Neural-network predictions for possibly hypothetical materials (not first-principles results).

When TiRh3 deposited on AlSb(110) is calculated with ML-DFT-r2SCAN, the specific interfacial energy is 0.03 J/m2.

When a (210)-oriented surface of O1 S1 Th1 (P2_13, no. 198) (from the bulk band edges) is calculated with ML-DFT-HSE06, the ionization potential is 6.26 eV.

We ran ML-DFT-HSE06 on As51Te35Se14 glass (remark: a learned potential made the glass) and found that its estimated E_gap (excl. tail states) is 1.53 eV.

We ran an ML model of a dielectric-dependent hybrid + spin-orbit coupling on the PbSnO3/Ca0.5Pb0.5ZrO3 heterojunction on a (001) NdScO3 substrate (remark: this method failed a lab check) and found that its band offset CBM(Ca0.5Pb0.5ZrO3) − CBM(PbSnO3) is 1.82 eV.

We ran ML-r2SCAN+rVV10 on the (211) surface of Ca2Pa4BiF20 (P1) and found that its WF is 3.59 eV.

When Rb2 S4 Sn1 Zn1 (I-4, no. 82) is calculated with ML-r2SCAN+rVV10, the electron effective mass is 0.35 m₀.

We ran ML-r2SCAN+rVV10 on Ge56Ag41Te3 glass (remark: a learned potential made the glass) and found that its energy of formation is 0.27 eV per atom.

When K(110)/MgF2(101) is calculated with ML-r2SCAN+rVV10 with HSE06 band edges, the Φ_Bn is 1.30 eV.

We ran ML-DFT-r2SCAN on a neutral O vacancy in Sr6Ti6Ge2Te3O31 (P1) (O-rich) and found that its formation energy E_f is 1.88 eV.

We ran ML-r2SCAN with HSE06 band edges on F vacancy in Rb3AlF6 (Pna21) (in the growth that favours it most) (remark: further charges may be stable) and found that its formation energy for E_F in the middle of the band gap is -0.97 eV.

When P6 Sb2 Se3 Si6 (P3_1, no. 144) (carriers: electrons) is calculated with ML-HSE06 with spin-orbit coupling where it matters, over all directions, the electron effective mass is 0.50 m₀.

When Ga1 In1 S2 Te1 (Cmc2_1, no. 36) is calculated with ML-HSE06+D3, the estimated band-gap energy is 2.08 eV.